Estimated by a model fitted to DFT

Q: What does ML-HSE06 give for a defect pair of substitutional carbon on the oxygen site and substitutional manganese on the indium site in bixbyite indium sesquioxide?
A: The binding energy (isolated defects minus complex) for C(O)^{••} + Mn(In)^{×} -> (C(O)-Mn(In))^{••} is 1.08 eV.